| crystal | space group | method | reflectance (λ = 633 nm) [%] |
|---|---|---|---|
| Sr3Rh2Zn | R-3c | ML-DFT (r2SCAN) | 45.3 |
| YNi2Ba5 | Immm | ML-DFT (r2SCAN) | 50.5 |
| Ta3Nb4Ag6 | I-4c2 | ML-DFT (r2SCAN) | 59.5 |
| KLaAu2Sb2 | P-3m1 | ML-DFT (r2SCAN) | 47.8 |
| AgIr5Te8 | F-43m | ML-DFT (r2SCAN) | 40.0 |
| La2RhPd4Ga3 | P-4m2 | ML-DFT (r2SCAN) | 59.0 |
| CaCuRh2Ga4 | R-3m | ML-DFT (r2SCAN) | 62.6 |
| Tm5SiS5 | C2/m | ML-DFT (r2SCAN) | 22.5 |
| Hf3Ru4Al8 | Fm-3m | ML-DFT (r2SCAN) | 51.6 |
| Sr2Ca2Mg15 | R-3m | ML-DFT (r2SCAN) | 79.2 |
| Pu4Rh7As6 | Im-3m | ML-DFT (r2SCAN) | 53.2 |
| Ta4MnP | Amm2 | ML-DFT (r2SCAN) | 57.8 |
| Mg3MnNi8 | R3m | ML-DFT (r2SCAN) | 65.3 |
| Sc3Ti12Mn2Ni4 | Imm2 | ML-DFT (r2SCAN) | 55.1 |
| Ni2BiAs | P4/mmm | ML-r2SCAN+rVV10 | 64.6 |
| Sr2Ir2Ge3 | R3 | ML-DFT (r2SCAN) | 43.1 |
| TiZrGe2 | Amm2 | ML-DFT (r2SCAN) | 49.7 |
| Ta4Ru5Sn | P4/mmm | ML-DFT (r2SCAN) | 48.8 |
| Hf2Rh | P-43m | ML-DFT (r2SCAN) | 54.8 |
| CaMg7Zn5 | Imm2 | ML-DFT (r2SCAN) | 80.5 |
| Y2Sc2UCoPt2 | P1 | ML-DFT (r2SCAN) | 54.0 |
| ThCuAs | I4/mcm | ML-DFT (r2SCAN) | 43.9 |
| Ca6Mg2N | Fm-3m | ML-DFT (r2SCAN) | 58.4 |
| YScZn8W5Se5 | Pmmm | ML-r2SCAN+rVV10 | 45.0 |
| Y2SbZn6 | C2/m | ML-DFT (r2SCAN) | 56.4 |
| Rh7Ge2Sb | I4/mmm | ML-DFT (r2SCAN) | 61.8 |
| Pd2NbIn | Fm-3m | ML-DFT (r2SCAN) | 46.9 |
| Hf7AlC3N6 | R3m | ML-DFT (r2SCAN) | 23.3 |
| Ce2Pt3Ga4Sn | P-4m2 | ML-DFT (r2SCAN) | 54.9 |
| BiNiGa5 | P4/mmm | ML-DFT (r2SCAN) | 74.0 |
| PtAu5Zn6 | Immm | ML-DFT (r2SCAN) | 83.5 |
| Ti3Ni2CoAl3 | P-62m | ML-DFT (r2SCAN) | 57.6 |